Estimated by a model fitted to DFT

Calculations on the Pt₃Sn (111)–SrSnO₃ (001) interface with ML-r2SCAN+rVV10 (remark: this method failed a lab check: a work of adhesion's change between two substrates) yield a W_sep of 1.43 J m⁻². With ML-r2SCAN+rVV10, we obtain for P-6m2 NbN(10-12) on P-421c Pd4Se(100) a W_sep of 4.43 J m⁻².